Machine-learning estimates, not calculations

Calculations on TiSi2(111) [Fddd] grown on bcc Na(110) with ML-estimated r²SCAN+rVV10 yield a work of separation W_sep of 1.2 J m-2. With ML-estimated r²SCAN+rVV10, we obtain for Pm-3m RuAl(110) on P4/mbm Mo3B2(201) a work of separation W_sep of 5.2 J m-2. With ML-estimated r²SCAN+rVV10, we obtain for half-Heusler ThNiSn(100) grown on cubic Na2S(110) a work of separation W_sep of 0.8 J m-2. Calculations on I4/mcm Fe2B(101) on R-3m CuInO2(01-12) with ML-estimated r²SCAN+rVV10 (remark: this method failed a lab check: work of separation) yield a work of separation W_sep of 1.6 J m-2. Calculations on hexagonal NdGa2(10-11) grown on tetragonal MnAl(001) with ML-estimated r²SCAN+rVV10 yield a work of separation W_sep of 2.9 J m-2. Calculations on hcp Tl(10-10) grown on bcc Ta(110) with ML-estimated r²SCAN+rVV10 yield a work of separation W_sep of 2.2 J m-2. With ML-estimated r²SCAN+rVV10, we obtain for tetragonal Ni2B(110) grown on orthorhombic LaAsTe(100) (remark: this method failed a lab check: work of separation) a work of separation W_sep of 2.4 J m-2. With ML-estimated r²SCAN+rVV10, we obtain for orthorhombic Nb2C(011) grown on cubic CoAl(110) a work of separation W_sep of 2.9 J m-2. Calculations on hexagonal Sr(10-10) grown on cubic ThN(100) with ML-estimated r²SCAN+rVV10 yield a work of separation W_sep of 1 J m-2. Calculations on cubic CoSi(100) grown on tetragonal ZrSiSe(001) with ML-estimated r²SCAN+rVV10 yield a work of separation W_sep of 0.8 J m-2. With ML-estimated r²SCAN+rVV10, we obtain for orthorhombic ZrGe2(010) grown on rhombohedral Y2C(10-14) a work of separation W_sep of 3 J m-2. Calculations on bcc W(110) grown on cubic Ba2MgWO6(111) with ML-estimated r²SCAN+rVV10 (remark: this method failed a lab check: work of separation) yield a work of separation W_sep of 1.4 J m-2. With ML-estimated r²SCAN+rVV10, we obtain for cubic Ca(110) grown on bcc V(100) a work of separation W_sep of 1.7 J m-2. With ML-estimated r²SCAN+rVV10, we obtain for CsCl-type HoHg(110) grown on rhombohedral Ge4As2Te7(0001) (remark: this method failed a lab check: work of separation) a work of separation W_sep of 1.5 J m-2. With ML-estimated r²SCAN+rVV10, we obtain for orthorhombic FeAl3Si2(001) grown on WC-type ZrTe(10-10) a work of separation W_sep of 1.1 J m-2. With ML-estimated r²SCAN+rVV10, we obtain for cubic Nb3Ge(111) grown on CsCl-type SmRh(111) a work of separation W_sep of 3.7 J m-2. Calculations on NiAs-type RhTe(10-10) grown on tetragonal YSi2(001) with ML-estimated r²SCAN+rVV10 yield a work of separation W_sep of 1.6 J m-2. Calculations on Fm-3m Ni(111) on Pn-3m Ag2O(110) with ML-estimated r²SCAN+rVV10 (remark: this method failed a lab check: work of separation) yield a work of separation W_sep of 2.5 J m-2. With ML-estimated r²SCAN+rVV10, we obtain for F-43m AlAs(110) on I-42d CuAlS2(101) a work of separation W_sep of 1 J m-2. Calculations on cubic CoCr2O4(110) grown on orthorhombic SrHfO3(001) with ML-estimated r²SCAN+rVV10 yield a work of separation W_sep of 3.1 J m-2. With ML-estimated r²SCAN+rVV10, we obtain for R3c BiAlO3(11-20) on Cmc21 Si2N2O(110) a work of separation W_sep of 2.1 J m-2. With ML-estimated r²SCAN+rVV10, we obtain for orthorhombic Nb2C(100) grown on fcc Pb(111) a work of separation W_sep of 2.4 J m-2. With ML-estimated r²SCAN+rVV10, we obtain for cubic MgRh2O4(111) grown on hexagonal AlN(10-10) a work of separation W_sep of 2.6 J m-2. Calculations on β-Ta2N(10-10) grown on orthorhombic antiperovskite Sr3SiO(010) with ML-estimated r²SCAN+rVV10 (remark: this method failed a lab check: work of separation) yield a work of separation W_sep of 2 J m-2.